formula, symmetry, theory, estimated aV (lowest direct gap) [eV]
TlTaF6, Fm-3m, ML-r2SCAN, 6.1
Sn6GeO8, P63mc, ML-r2SCAN, 3.2
Al3Cr5Bi6Ru3O32, P21/m, ML-r²SCAN+U, 1.2
SrAl2S4, Pnma, ML-r2SCAN, 1.5
LaBiOS2, Imm2, ML-r2SCAN, 2.4
RhV3O9, C2/c, ML-r2SCAN, 0.4
YSb5O12, Pnma, ML-r2SCAN, -4.3
K4TiO4, P-1, ML-r2SCAN, -4.3